Surrogate-model predictions

I41md TaP(001) on Fm-3m HfB12(100)
functional: estimated r2SCAN+rVV10
separation work: 5.16 J/m²

interface between aluminum(111) and Mo-terminated rhombohedral MoB2-structured molybdenum diboride (0001)
functional: estimated r2SCAN+rVV10
remark: this method has passed no lab check, and failed one on pairs that react
ideal work of separation (W_sep): 4.06 J/m²

I4/mcm Ba3TiS5(001) on Fm-3m LiBr(100)
functional: estimated r2SCAN+rVV10
separation work: 0.37 J/m²

C2/m CoGe(001) on P63/mmc Ru(0001)
functional: estimated r2SCAN+rVV10
separation work: 3.74 J/m²

Cmcm AgCuS(010) on P21/c ZnAs2(100)
functional: estimated r2SCAN+rVV10
separation work: 0.9 J/m²

SrNb4O6(001) deposited on nickel diantimonide (101)
functional: estimated r2SCAN+rVV10
separation work: 1.29 J/m²

Y5Si3(10-10) deposited on trinickel diselenide (10-11)
functional: estimated r2SCAN+rVV10
separation work: 2.42 J/m²

niobium digermanide (10-10) deposited on iron carbide (010)
functional: estimated r2SCAN+rVV10
separation work: 3.72 J/m²

HfSiS(001) deposited on aluminum nitride (11-20)
functional: estimated r2SCAN+rVV10
remark: this method failed a lab check: work of separation
separation work: 0.37 J/m²

P4/mmm BaNb4O6(100) on P-3m1 Ag2F(10-10)
functional: estimated r2SCAN+rVV10
separation work: 2.4 J/m²

P-6m2 ZrTe(10-10) on P6/mmm VB2(10-11)
functional: estimated r2SCAN+rVV10
separation work: 0.8 J/m²

hafnium dihydride (101) deposited on cobalt(II) fluoride (110)
functional: estimated r2SCAN+rVV10
remark: this method failed a lab check: work of separation
separation work: 1.17 J/m²

Cs2Se3(110) deposited on Ba2NF(01-12)
functional: estimated r2SCAN+rVV10
separation work: 0.46 J/m²

LiPb(11-20) deposited on tetragonal germanium dioxide (100)
functional: estimated r2SCAN+rVV10
remark: this method failed a lab check: work of separation
separation work: 0.85 J/m²

I41/amd MoB(001) on I41md NbP(001)
functional: estimated r2SCAN+rVV10
separation work: 4.52 J/m²

Pm-3m TiTc(110) on P63mc CdSe(10-10)
functional: estimated r2SCAN+rVV10
remark: this method failed a lab check: work of separation
separation work: 1.77 J/m²

interface between CuZn(110) and ilmenite-structured zinc metatitanate (10−14)
functional: estimated r2SCAN+rVV10
remark: this method failed a lab check: a work of adhesion's change between two substrates
ideal work of separation (W_sep): 1.03 J/m²

tetragonal molybdenum dioxide (001) deposited on dititanium oxide (10-10)
functional: estimated r2SCAN+rVV10
separation work: 4.61 J/m²

ScNi2(110) deposited on cubic cesium lead bromide (110)
functional: estimated r2SCAN+rVV10
remark: this method failed a lab check: work of separation
separation work: 1.34 J/m²

Pm-3m NiAl(110) on P63/mmc Al5C3N(0001)
functional: estimated r2SCAN+rVV10
remark: this method failed a lab check: work of separation
separation work: 1.24 J/m²

TaIr3(110) deposited on ZrIr3(111)
functional: estimated r2SCAN+rVV10
separation work: 4.87 J/m²

tantalum nitride (11-20) (P-62m) deposited on FeAl3Si2(001)
functional: estimated r2SCAN+rVV10
separation work: 2.82 J/m²

rhodium(110) deposited on dimolybdenum carbide (101)
functional: estimated r2SCAN+rVV10
separation work: 5.05 J/m²

Ca4Sb2O(001) deposited on lanthanum oxyselenide (01-11)
functional: estimated r2SCAN+rVV10
separation work: 0.54 J/m²

sodium(100) deposited on Ba3P4(110)
functional: estimated r2SCAN+rVV10
remark: this method failed a lab check: work of separation
separation work: 0.52 J/m²

interface between nickel monoaluminide (110) and β-NaFeO2-structured lithium gallate (100)
functional: estimated r2SCAN+rVV10
remark: this method failed a lab check: a work of adhesion's change between two substrates
ideal work of separation (W_sep): 1.89 J/m²

MgPd(100) deposited on RbNdO2(10-14)
functional: estimated r2SCAN+rVV10
remark: this method failed a lab check: work of separation
separation work: 0.95 J/m²

nickel antimonide (0001) deposited on aluminum carbide (0001)
functional: estimated r2SCAN+rVV10
remark: this method failed a lab check: work of separation
separation work: 2.39 J/m²

Fm-3m Al(100) on Cmcm ZrSi2(010)
functional: estimated r2SCAN+rVV10
separation work: 2.73 J/m²

Ba2ZrO4(001) deposited on VFeSb(100)
functional: estimated r2SCAN+rVV10
separation work: 1.54 J/m²

tungsten ditelluride (001) deposited on trichromium silicide (110)
functional: estimated r2SCAN+rVV10
separation work: 2.1 J/m²

tantalum carbide (100) deposited on silicon triboride (100)
functional: estimated r2SCAN+rVV10
remark: this method failed a lab check: work of separation
separation work: 2.97 J/m²